Rough figures, taken from calculations and perturbed at random

With approximate HSE06 hybrid DFT, we obtain for the S-Li pair (S_O–Li_i) in m-hafnium dioxide (remark: a level of S_O–Li_i may be missing) an E(3+/+) - E_VBM of 2.4 eV.
With approximate HSE06 hybrid DFT, we obtain for the Hf-vacancy pair (Hf_Al–V_Al) in wurtzite aluminum nitride (remark: v_Al can rearrange into a lower defect) a binding energy of the complex (energy released on pairing) for Fermi energy at the valence band edge of -0.56 eV.
Calculations on interstitial Fe (Fe_i) diffusion in 4H-silicon carbide (charge state +2) with approximate HSE06 hybrid DFT (remark: At the highest saddle the closed shell isn't the lowest electronic state; If the spin changes on the way, to 4 unpaired electrons, the barrier in r2SCAN could be as low as 2.48 eV; If the spin changes on the way, to 4 unpaired electrons, the barrier in HSE06 could be as low as 2.27 eV; If the spin changes on the way, to 2 unpaired electrons, the barrier in r2SCAN in the smaller cell could be as low as 2.63 eV) yield an energy barrier for migration within the (0 0 1) plane of 4.09 eV.
With approximate HSE06 hybrid DFT, we obtain for the N-vacancy pair (N_O–V_O) in monoclinic ordered Hf0.5Zr0.5O2 (#7) (ordered alloy) (remark: a level of N_O–v_O may be missing) a binding energy of the complex (energy released on pairing) for (N_O-V_O)^{-} formed from N_O^{-} + V_O^{0} of 0.19 eV.
Calculations on the As-Si pair (As_Ge–Si_Ge) in argutite (germanium oxide) with approximate HSE06 hybrid DFT yield an E(+/−) - E_VBM of 3.69 eV.
Calculations on Pt on Si's site next to a vacancy of Si in diamond cubic Si (Fd-3m) with approximate HSE06 hybrid DFT yield a binding energy of the complex (energy released on pairing) for (Pt_Si-V_Si)^{2-} formed from Pt_Si^{-} + V_Si^{-} of 4.34 eV.
Calculations on the Ca-Si pair (Ca_Al–Si_Al) in alpha-aluminium oxide with approximate HSE06 hybrid DFT (remark: some electrons of Ca_Al–Si_Al(-4) may be the host's own; the host may rearrange around Ca_Al–Si_Al(-4)) yield an E(2−/4−) - E_VBM of 8.25 eV.
Calculations on the C-N pair (C_Si–N_O) in α-quartz silicon dioxide (#154) with approximate HSE06 hybrid DFT (remark: C_Si–N_O(+2) has rearranged away from the named sites) yield a binding energy of the complex (energy released on pairing) for Fermi energy at the valence band edge of 2.11 eV.
With approximate HSE06 hybrid DFT, we obtain for the H-N pair (H_i–N_i) in wurtzite gallium(III) nitride (#186) a binding energy of the complex (energy released on pairing) for (H_i-N_i)^{2+} formed from H_i^{+} + N_i^{+} of -0.16 eV.